Predictions of a model fitted to DFT for real and hypothetical materials (not calculations)

ML-r2SCAN+rVV10 gives amorphous Si79C21 at 2.428 g/cm³ (remark: a learned potential made the glass) a Young's modulus (Y) of 144 GPa.
ML-r2SCAN+rVV10 gives a-Ti-Al-Hf-Zr-O-N (cation ratio Ti:Al:Hf:Zr = 34:32:29:5, N/(N+O) = 0.22) (remark: a learned potential made the glass) a Young's modulus (Y) of 155 GPa.
ML-DFT (r2SCAN) gives amorphous Co–Zr–Nb–Si alloy (46 at.% Co, 33 at.% Zr, 16 at.% Nb and 5 at.% Si) (remark: a learned potential made the glass; the modulus is about 15% above a fully relaxed glass's) a Young's modulus (Y) of 111 GPa.
ML-r2SCAN+rVV10 predicts that amorphous B48H36C16 at 1.297 g/cm³ (remark: a learned potential made the glass) has a Young's modulus (Y) of 58 GPa.
ML-DFT (r2SCAN) predicts that amorphous Co–Fe–Hf alloy (77 at.% Co, 18 at.% Fe and 5 at.% Hf) (remark: a learned potential made the glass; the modulus is about 15% above a fully relaxed glass's) has a Young's modulus (Y) of 157 GPa.
ML-r2SCAN+rVV10 gives a-Hf-Y-O-N (cation ratio Hf:Y = 95:5, N/(N+O) = 0.41) (remark: a learned potential made the glass) a Young's modulus (Y) of 162 GPa.
ML-DFT (r2SCAN) predicts that amorphous W31Ti55Co14 (remark: a learned potential made the glass; the modulus is about 15% above a fully relaxed glass's) has a Young's modulus (Y) of 117 GPa.
ML-r2SCAN+rVV10 gives a-Al0.65Nb0.27Si0.08Ox (remark: a learned potential made the glass) a Young's modulus (Y) of 123 GPa.
ML-r2SCAN+rVV10 gives a-Sb–Te–Se (12 at.% Sb, 18 at.% Te and 70 at.% Se) (remark: a learned potential made the glass) a Young's modulus (Y) of 15.9 GPa.
ML-r2SCAN+rVV10 predicts that a-Al0.42Si0.33Ti0.25Ox (remark: a learned potential made the glass) has a Young's modulus (Y) of 100 GPa.
ML-r2SCAN+rVV10 predicts that amorphous Mo57Ba43 oxide (remark: a learned potential made the glass) has a Young's modulus (Y) of 37.2 GPa.
ML-r2SCAN+rVV10 predicts that a-Ag–Ge–Te (21 at.% Ag, 25 at.% Ge and 54 at.% Te) (remark: a learned potential made the glass) has a Young's modulus (Y) of 32.4 GPa.